Approximate values: calculated results with some random noise added.

With approximate PBE0, the (+2/+3) charge transition level above the VBM for the (Al_Hf + Cu_i) complex in baddeleyite-type HfO2 is about 0.35 eV.
The approximate r2SCAN meta-GGA functional places the minimum computed energy of the pair at 3.38 Å relative to the pair at its shortest separation (total charge 0) for the (B_Si + O_N) complex in beta-Si3N4 at about 1.2 eV.
What does approximate r2SCAN meta-GGA give for the E_seg (relative to bulk Si0.25Ge0.75) of Na as an interstitial at the interface of Ge on Si0.25Ge0.75(001) (1.59×10¹⁴ per cm²) (remark: the alloy is an ordered stand-in)? 0.0 eV.
The approximate PBE0 number for the (0/+1) charge transition level above the VBM of Y on Al's site next to a vacancy of N in wurtzite AlN (P63mc) is 3.8 eV.
The predicted Arrhenius activation energy for diffusion for Ti migration by the vacancy mechanism in Mo (Im-3m, bcc, on Mo's site, paired with a vacancy of Mo), using approximate r2SCAN meta-GGA, is 4.13 eV.
Here the electron SBH shift for Si0.5Ge0.5 contacted by amorphous Ti0.50(Si,Ge)0.50 (wide sample 3) with S in place of Ge at site 6 of plane 5 (neighboring atoms: 1 Ge, 3 Si) is given by approximate HSE06 + spin-orbit coupling as about -0.75 eV.
Turning to Tl replacing Ge or Si at the interface between Si0.5Ge0.5 and the Si(111) substrate (incorporated dose: 1.95x10^14 at/cm2) (remark: the alloy is an ordered stand-in), the approximate HSE06 hybrid DFT energy on the substitutional site in the interior of Si relative to the main interface site amounts to about 0.25 eV.
Approximate HSE06 hybrid DFT | Tl in place of Ge or Si at the interface of Si0.5Ge0.5 on Si(110) (1.19×10¹⁴ per cm²) (remark: the alloy is an ordered stand-in) | E_seg (relative to bulk Si0.5Ge0.5) | 0.0 eV
Checked the approximate r2SCAN meta-GGA binding energy E_b for Ti_In• + Zn_In• -> (Ti_In–Zn_In)•• (isolated defects minus complex) for the (Ti_In + Zn_In) complex in c-In2O3 (remark: the host may rearrange around Ti_In–Zn_In(+2); the host may rearrange around Zn_In(+1)) and got 0.00 eV.
What does approximate HSE06 hybrid DFT give for the metastable (-1/0) charge transition level below the CBM of the (C_O + Y_Hf) complex in m-HfO2? about 2.4 eV.
